Estimated by a model fitted to DFT

zinc-blende ZnS, pair made of a gallium atom occupying a sulfur lattice site and a lithium atom occupying a zinc lattice site | estimated HSE06 hybrid DFT | pair binding energy for neutral defects (> 0 is attractive) 1.78 eV
Ge (germanium), pair made of a substitutional silver dopant and the hydrogen interstitial | ML-predicted HSE06 hybrid DFT | pair binding energy for (Ag_{Ge}–H_{i})′′ formed from Ag_{Ge}′ + H_{i}′ (> 0 is attractive) 0.97 eV
HfSiO4 in I41/amd, Al on Hf's site next to In on Si's site | surrogate HSE06 hybrid DFT | pair binding energy for p-type limit, EF = Ev (> 0 is attractive) 0.97 eV
AlN (aluminum nitride), pair made of a manganese atom occupying an aluminum lattice site and a scandium atom occupying an aluminum lattice site | estimated HSE06 hybrid DFT | pair binding energy for (Mn_{Al}–Sc_{Al})^•• formed from Mn_{Al}^•• + Sc_{Al}^× (> 0 is attractive) 0.04 eV
GaN (gallium nitride), pair made of a magnesium atom occupying a gallium lattice site and a molybdenum atom occupying a gallium lattice site | estimated HSE06 hybrid DFT | pair binding energy for (Mg_{Ga}–Mo_{Ga})^× formed from Mg_{Ga}′ + Mo_{Ga}^• (> 0 is attractive) 0.56 eV
low quartz (silica), pair made of a germanium atom occupying a silicon lattice site and a phosphorus atom occupying a silicon lattice site | ML-HSE06 hybrid DFT | pair binding energy for p-type limit, EF = Ev (> 0 is attractive) 0.09 eV
Si (silicon), pair made of the chlorine interstitial and the iron interstitial | surrogate HSE06 hybrid DFT | pair binding energy for (Cl_{i}–Fe_{i})^• formed from Cl_{i}^• + Fe_{i}^× (> 0 is attractive) 0.61 eV
GaAs (gallium arsenide), pair made of a carbon atom occupying an arsenic lattice site and the nickel interstitial | ML-HSE06 hybrid DFT | pair binding energy for neutral defects (> 0 is attractive) 0.76 eV
cubic scandia in Ia-3, pair made of a lithium atom occupying a scandium lattice site and a nitrogen atom occupying an oxygen lattice site | estimated HSE06 hybrid DFT | pair binding energy for (Li_{Sc}–N_{O})^× formed from Li_{Sc}′′ + N_{O}^•• (> 0 is attractive) 2.01 eV
anatase TiO2 in I41/amd, As on Ti's site next to Mg on Ti's site | estimated HSE06 hybrid DFT | pair binding energy for (As_{Ti}–Mg_{Ti})′′′ formed from As_{Ti}′ + Mg_{Ti}′′ (> 0 is attractive) 0.03 eV
monoclinic ZrO2 in P21/c, W on Zr's site next to interstitial H | estimated HSE06 hybrid DFT | pair binding energy for (W_{Zr}–H_{i})′ formed from W_{Zr}^× + H_{i}′ (> 0 is attractive) 0.2 eV
4H-SiC in P63mc, Mg on Si's site next to interstitial vanadium (V, which isn't a vacancy) | ML-predicted HSE06 hybrid DFT | pair binding energy for p-type limit, EF = Ev (> 0 is attractive) 1.58 eV
cubic diamond (carbon), pair made of a substitutional platinum dopant and the lithium interstitial | ML-predicted HSE06 hybrid DFT | pair binding energy for n-type limit, EF = Ec (> 0 is attractive) 3.38 eV
GaP (gallium phosphide), pair made of a fluorine atom occupying a phosphorus lattice site and a magnesium atom occupying a gallium lattice site | estimated HSE06 hybrid DFT | pair binding energy for neutral defects (> 0 is attractive) 2.52 eV
ZnO (zinc oxide), pair made of a rhenium atom occupying a zinc lattice site and the hydrogen interstitial | surrogate HSE06 hybrid DFT | pair binding energy for (Re_{Zn}–H_{i})^••• formed from Re_{Zn}^•• + H_{i}^• (> 0 is attractive) -1 eV
cubic Y2O3 in Ia-3, Al on Y's site next to Ga on Y's site | ML-estimated HSE06 hybrid DFT | pair binding energy for (Al_{Y}–Ga_{Y})′′′ formed from Al_{Y}′ + Ga_{Y}′′ (> 0 is attractive) 0.15 eV
c-indium(III) oxide, pair made of the carbon interstitial and the manganese interstitial | estimated HSE06 hybrid DFT | pair binding energy for neutral defects (> 0 is attractive) 1.4 eV
theta-Al2O3 in C2/m, Mg on Al's site next to interstitial C | surrogate HSE06 hybrid DFT | pair binding energy for (Mg_{Al}–C_{i})^•• formed from Mg_{Al}′ + C_{i}^••• (> 0 is attractive) 2.18 eV
MgO in Fm-3m, Ca on Mg's site next to Re on Mg's site | ML-HSE06 hybrid DFT | pair binding energy for (Ca_{Mg}–Re_{Mg})^• formed from Ca_{Mg}^× + Re_{Mg}^• (> 0 is attractive) 0.13 eV
ZnSe (zinc selenide), pair made of the hydrogen interstitial and the nickel interstitial | estimated HSE06 hybrid DFT | pair binding energy for (H_{i}–Ni_{i})′ formed from H_{i}′ + Ni_{i}^× (> 0 is attractive) 0.46 eV
InGaZnO4 (IGZO) in P2/m, pair made of an arsenic atom occupying an oxygen lattice site and a beryllium atom occupying an indium lattice site, ordered alloy | ML-HSE06 hybrid DFT | pair binding energy for (As_{O}–Be_{In})′ formed from As_{O}^× + Be_{In}′ (> 0 is attractive) 0.88 eV
wurtzite beryllium oxide in P63mc, pair made of an arsenic atom occupying a beryllium lattice site and the nitrogen interstitial | surrogate HSE06 hybrid DFT | pair binding energy for (As_{Be}–N_{i})^•• formed from As_{Be}^• + N_{i}^• (> 0 is attractive) 1.9 eV
cassiterite (tin dioxide), pair made of a titanium atom occupying a tin lattice site and the copper interstitial | ML-predicted HSE06 hybrid DFT | pair binding energy for (Ti_{Sn}–Cu_{i})^••• formed from Ti_{Sn}^• + Cu_{i}^•• (> 0 is attractive) 0.31 eV
h-boron nitride, pair made of a carbon atom occupying a boron lattice site and a scandium atom occupying a boron lattice site | ML-predicted HSE06 hybrid DFT | pair binding energy for (C_{B}–Sc_{B})^• formed from C_{B}^• + Sc_{B}^× (> 0 is attractive) 0.74 eV
2H-MoS2 in P63/mmc, Ag on Mo's site next to Se on S's site | ML-predicted HSE06 hybrid DFT | pair binding energy for (Ag_{Mo}–Se_{S})^× formed from Ag_{Mo}^× + Se_{S}^× (> 0 is attractive) 0.09 eV
GaSb (gallium antimonide), pair made of a gallium vacancy defect and the carbon interstitial | estimated HSE06 hybrid DFT | pair binding energy for neutral defects (> 0 is attractive) 2 eV
InP (indium phosphide), pair made of an arsenic atom occupying an indium lattice site and the fluorine interstitial | ML-estimated HSE06 hybrid DFT | pair binding energy for (As_{In}–F_{i})′ formed from As_{In}^× + F_{i}′ (> 0 is attractive) 0.34 eV
rhombohedral LaAlO3 in R-3c, Ti on Al's site next to W on La's site | ML-estimated HSE06 hybrid DFT | pair binding energy for (Ti_{Al}–W_{La})′ formed from Ti_{Al}^× + W_{La}′ (> 0 is attractive) 0.58 eV
zinc-blende SiGe in F-43m, Pt on Si's site next to S on Ge's site, an ordered alloy | ML-HSE06 hybrid DFT | pair binding energy for (Pt_{Si}–S_{Ge})^• formed from Pt_{Si}′ + S_{Ge}^•• (> 0 is attractive) 1.45 eV
beta-silicon nitride, pair made of a silver atom occupying a silicon lattice site and a phosphorus atom occupying a silicon lattice site | estimated HSE06 hybrid DFT | pair binding energy for (Ag_{Si}–P_{Si})^× formed from Ag_{Si}′ + P_{Si}^• (> 0 is attractive) 1.17 eV
alpha-quartz germania, pair made of a fluorine atom occupying an oxygen lattice site and a sulfur atom occupying an oxygen lattice site | surrogate HSE06 hybrid DFT | pair binding energy for (F_{O}–S_{O})^••• formed from F_{O}^• + S_{O}^•• (> 0 is attractive) -0.71 eV
monoclinic HfO2 in P21/c, interstitial Co next to interstitial Ni | ML-HSE06 hybrid DFT | pair binding energy for (Co_{i}–Ni_{i})^• formed from Co_{i}^• + Ni_{i}^× (> 0 is attractive) 0.38 eV